Estimates for ideal, clean interfaces

cubic CsPbBr3(110) grown on KH(100) by surrogate r²SCAN+rVV10 -> work of separation per unit area 0.3 J/m²